Calculated results with some random noise added

| Compound | System | Theory | Remark | Transition level above valence band (-1/-3) [eV] |
|---|---|---|---|---|
| baddeleyite-type HfO2 | W–Zr defect pair (WHf–ZrHf) | approximate HSE06 | some electrons of W_Hf–Zr_Hf(-3) may be the host's own | 4.85 |